* Al(111) bonded to NbC(110): ML-r²SCAN+rVV10 (remark: this method failed a lab check) contact angle 1 °
* AuGa2La8 [No. 12]: ML-r2SCAN lowest-energy plasmon 11.0 eV
* Pb3Pt8Sc6 [No. 123]: ML-r2SCAN electronic density of states at the Fermi level N(EF) 0.444 per eV per atom
* MoHf4N5 [No. 87]: ML-r2SCAN net spin moment 0.000 μB per atom
* Mg2ZnNi3W2O12 [P-1]: ML-r²SCAN+U Poisson ratio 0.294
* Hg2Co [No. 139]: ML-r2SCAN mean ε2 over 800–2500 nm (interband only, no Drude term) 32.5
* AuCuCo3Fe3Zn4 [No. 46]: ML-r2SCAN lowest-energy plasmon 13.6 eV
* Mg3CuCa4 [No. 25]: ML-r2SCAN intensity reflection coefficient at 550 nm 73.5 %
* ZnCaLi2K2O4 [No. 60]: ML-r2SCAN reflectance in the transparent region below the gap 0.077
* Zn6Li12PbGe5S24 [No. 5]: ML-r²SCANh estimated minimum direct energy gap 2.61 eV
* Na3Cr2InS2 [P-4b2]: ML-r2SCAN plasma frequency along the direction where it is lowest 0.33 eV
* PdRhLa2 [No. 38]: ML-r2SCAN vl 3.49 km/s
* C10H6CuN4NiO4 [P42/mmc]: ML-r²SCAN+U+rVV10 and HSE06 total infrared intensity 6462 km/mol
* Ba3Ag2Ru3O13 [P1]: ML-r2SCAN electron spin polarisation at εF 90 %
* K3CsBr4 [No. 21], at 300 K: ML-r²SCAN+rVV10 percent of heat-carrying phonon scattering due to four-phonon processes 19.7
* SnPd5Te2 [No. 139]: ML-r2SCAN lowest-energy plasmon 15.5 eV